Ca<sub>4</sub>Y<sub>4</sub>ZnCu<sub>6</sub>Ag (Pmmm) by ML-r²SCAN => ε<sub>2</sub> at 1 eV excluding the intraband (Drude) term 27